Surrogate-model predictions

- NbSe3(10-1) on As2Te3(100): estimated r²SCAN+rVV10 (remark: this method failed a lab check: work of separation) interfacial work of separation 0.2 J/m^2